magnesium phosphide (Mg5P8) (C2/m), Se atom occupying a P lattice site, under the most favorable growth conditions for the defect
functional: ML-r²SCAN with HSE06 band edges
remark: further charges may be stable
formation energy with the Fermi level at midgap: 1.1 eV